ML-r2SCAN with HSE06 band edges predicts that Ti vacancy in Ti3MnO8 (C222) (in the growth that favours it most) (remark: further charges may be stable) has a formation energy with Fermi level in mid gap of 5.46 eV.